Every entry in this file is a machine-learned estimate of what the listed functional would return, not a calculated or measured result. Some random noise has been added.

We report the surrogate r2SCAN separation energy per unit area (after relaxation, impurity kept on the side that minimizes the energy) for the Bi(0001)-on-corundum-type Al2O3(0001) interface carrying a sheet density of 1.2e15 Cl atoms per cm² (remark: not checked against measurements) as about 0.7 J/m2.
The table lists the surrogate r2SCAN relaxed separation work for the interface between Cu(001) and rutile-type MgF2(110) containing Ti at 0.15 monolayer coverage (remark: not checked against measurements) as about 0.8 J/m².
Evaluating the relaxed separation work (lower of the values for leaving the impurity on the film or on the substrate) for an overlayer of Ru(0001) on Zr-ended CaZrO3(010) (orthorhombic perovskite structure) with 6.2 atoms of O per square nanometre at the buried interface (remark: this method failed a lab check: a work of adhesion's change between two substrates) with surrogate r2SCAN+rVV10 gives about 1.3 J/m2.
With the surrogate r2SCAN functional, the relaxed adhesion energy (work per area to split the interface, minimized over which surface keeps the impurity) for Cu(001) on ζ-Fe2N-type V2C(111) with O impurities at 6.7e14 cm⁻² trapped beneath the film (remark: not checked against measurements) works out to 1.3 J/m².
Within surrogate r2SCAN, the energy of segregation (dopant at the optimal interface site minus dopant in the semiconductor) for the NbC/Si(001) interface with a single Cr interstitial (remark: an idealized interface) comes to -2.24 eV.
Method: surrogate HSE06; property: defect-pair binding energy; structure: one P atom in place of a host As atom in the first coordination shell of substitutional Sb on the Al site in zinc-blende AlAs (remark: all defects neutral); value: 0.48 eV.
Within the surrogate r2SCAN approximation, the minimum segregation energy (interface minus semiconductor interior, at the most favourable site) for a single Pd interstitial at the interface of amorphous Si0.7Ge0.3O2 on Si(001) (remark: an idealized interface; a learned potential made the glass) takes the value -1.9 eV.
For the neutral-interstitial binding energy of silicon containing C at an interstitial site attached to a vacancy whose nearest neighbours include three Al, surrogate HSE06 yields 5.3 eV.
Applied to Al(001) on C40-type TaSi2(0001) with 4.1 atoms/nm² of N between them (remark: this method has passed no lab check, and failed one on pairs that react), surrogate r2SCAN+rVV10 gives the impurity-modified work of separation as about 2.50 J/m².
This section concerns an overlayer of Au(001) on aluminium diboride-type ScB2(10-11) with 0.38 ML of O at the buried interface (remark: this method has passed no lab check, and failed one on pairs that react), whose relaxed work of separation (cost per unit area of detaching the film, with the impurity on the more favourable face) in surrogate r2SCAN+rVV10 is 1.4 J/m².
The full dissociation energy (cost of separating the cluster into a vacancy and individual dopants, all neutral) obtained with surrogate HSE06 for a vacancy decorated with two N and two Mg on adjacent substitutional sites in germanium is about 4.6 eV.
Surrogate r2SCAN separation energy per unit area (after relaxation, impurity kept on the side that minimizes the energy) for Pt(111) on SiO2(001) (α-cristobalite structure) with 2.8e14 O atoms per square centimetre trapped beneath the film (remark: not checked against measurements): about 1.22 J/m².
At the surrogate HSE06 level, the interstitial trapping energy for Ge (Fd-3m) containing an extra Ru atom between lattice sites attached to the vacancy-dopant cluster Te2V (remark: all defects neutral) is 2.4 eV.
If surrogate r2SCAN is used for an overlayer of Bi(0001) on Mo-ended cubic perovskite-type SrMoO3(001) with Si at 1.17 monolayer coverage at the buried interface (remark: not checked against measurements), the resulting separation energy per unit area (after relaxation, impurity kept on the side that minimizes the energy) is 0.48 J/m².
For an interstitial Pt atom immediately neighbouring Sn at a site normally held by Si in SiGe (F-43m), surrogate HSE06 gives the neutral binding energy (referenced to the two isolated neutral defects, positive if pairing is favoured) as 0.3 eV.
